# Values estimated by a neural network for real and hypothetical materials (not first-principles results)

ML-DFT-HSE06 gives Ga2GeTe4 (I-42m) an estimated E_gap of 0.41 eV. ML-r2SCAN+rVV10 with HSE06 band edges gives a cubic SrTl (110)/orthorhombic AlGaN2 (100) [wurtzite (11-20)] Schottky contact, coincidence cell 3 (remark: this method failed a lab check) an n-SBH of 2.04 eV. ML-r2SCAN+rVV10 with HSE06 band edges gives BiOCl monolayer contacted by Mg (0001) (remark: this method failed a lab check) an n-SBH of -0.46 eV. an ML model of a dielectric-dependent hybrid + SOC gives PbZr0.25Ti0.75O3/PbHfO3, strained to KTaO3 (001) (remark: this method failed a lab check) a conduction-band edge of PbHfO3 above that of PbZr0.25Ti0.75O3 of 0.40 eV. ML-DFT-r2SCAN predicts that Ni4Os3 (I4/mmm) has an E_f of 0.15 eV atom⁻¹. ML-DFT-r2SCAN gives boron arsenate (I-4) (at 300 K) a κL (isotopically pure) of 45 W m⁻¹ K⁻¹. ML-r2SCAN+rVV10 predicts that the Th2HfSe6(10-10) surface (P-31m) (from the bulk band edges) has a VBM depth below vacuum of 5.96 eV. an ML model of a dielectric-dependent hybrid + SOC predicts that β-Al0.25In0.5Ga1.25O3/β-In0.25Ga1.75O3, strained to β-Al1.5In0.5O3 (−201) (remark: this method failed a lab check) has a conduction-band edge of β-In0.25Ga1.75O3 above that of β-Al0.25In0.5Ga1.25O3 of -0.02 eV. ML-r2SCAN+rVV10 with HSE06 band edges gives the cubic RbF (100)/tetragonal SnO (001) heterojunction a valence-band edge of RbF above that of SnO of -3.30 eV. an ML model of a dielectric-dependent hybrid + SOC gives PbHf0.25Ti0.75O3/CaSnO3, strained to SrTiO3 (001) (remark: this method failed a lab check) a conduction-band edge of CaSnO3 above that of PbHf0.25Ti0.75O3 of 0.91 eV. ML-DFT-r2SCAN predicts that the Zr2PtBi(130) surface (Cmcm) has a specific surface energy of 1.04 J/m2. ML-HSE06 + SOC predicts that In0.8125Ga0.1875As/In0.0625Al0.875Ga0.0625As, strained to GaSb (001) (remark: this method failed a lab check) has a valence-band edge of In0.8125Ga0.1875As above that of In0.0625Al0.875Ga0.0625As of 0.18 eV. ML-DFT-r2SCAN gives glassy (SiO2)0.554(TiO2)0.359(P2O5)0.087 (remark: a learned potential made the glass) a low-frequency dielectric constant of 6.92. ML-r2SCAN+rVV10 with HSE06 band edges predicts that the tetragonal SrAu2O4 (110)/trigonal Cs2PtC2 (10-10) heterojunction has a valence-band edge of SrAu2O4 above that of Cs2PtC2 of -1.66 eV. ML-r2SCAN+rVV10 with HSE06 band edges gives WSSe monolayer (Se side down) contacted by TiS2 (remark: this method failed a lab check) an n-SBH of 2.02 eV. ML-DFT-r2SCAN predicts that Sc5Ni4Rh (P4/mmm) has a shear modulus of 49 GPa.